{"compound": "Ti", "space_group": "P63/mmc", "system": "Pd at infinite dilution", "method": "ML-DFT-r2SCAN", "heat of solution from its element [eV]": -0.73}